* PtSe2(0001) [P-3m1] grown on MgO(100) [Fm-3m]: ML-r²SCAN+rVV10 shortest nearest-neighbour distance across the interface 3.07 angstrom
* ScMg4Ge2 (P3m1): ML-r²SCAN interband contribution to ε2 at 0.5 eV 33.2
* (1-11)-oriented Y3Ge11CS3N17 surface (P-1, no. 2), from the bulk band edges: ML-HSE06 E_vac − E_CBM 2.76 eV
* As2Sn3Te6 (R3m, no. 160): ML-r²SCAN+rVV10 interband contribution to ε2 at 2 eV 41.2
* Cu2S3O6 (P-1, no. 2): ML-r²SCAN+rVV10 shifted to the HSE06 gap threshold energy for direct absorption of 1 per micrometer 2.43 eV
* PbHgAl2I8 (R-3): ML-r²SCAN+rVV10 me* in the ab plane 1.03 m_0
* (001)-oriented RhBi2Zn3 surface (P4/mmm, no. 123): ML-r²SCAN directionally averaged tensile surface stress 0.62 N/m
* NbCrNiMo8 (C2/m, no. 12): ML-r²SCAN interband contribution to ε2 at 3 eV 24.8
* Na3GdO4 (P2/c, no. 13): ML-r²SCAN+U spacing of the two lowest conduction bands in the spin channel of the CBM 0.06 eV
* AgGa4P3Te2 (Cmme): ML-r²SCAN+rVV10 cohesive energy 3.42 eV atom⁻¹
* ordered Bi2FeW0.2Mo0.8S6 (P-1, no. 2): ML-r²SCAN+U spacing of the two lowest conduction bands in the spin channel of the CBM 0.05 eV
* CaPtCl6 (R-3, no. 148): ML-HSE06 normal-incidence reflectance below the band gap 0.092